Compound	Space group	Theory	Estimated absorption edge offset above E_g [eV]
rhombohedral MgAl10O16	R3m	ML-r2SCAN shifted to the HSE06 gap	0.249
Rb2LaScS4	P2/m	ML-r2SCAN shifted to the HSE06 gap	0.379
monoclinic Ga2S3	C2/m	ML-r2SCAN+rVV10 shifted to the HSE06 gap	0.385
orthorhombic ordered Ca0.8Sr0.2S	Immm	ML-r2SCAN+rVV10 shifted to the HSE06 gap	0.746
N12H18	P-1	ML-r2SCAN+rVV10 shifted to the HSE06 gap	0.208
monoclinic Li6HfGe2N6	C2/c	ML-r2SCAN shifted to the HSE06 gap	0.294
MgReH6	R-3	ML-r2SCAN shifted to the HSE06 gap	0.339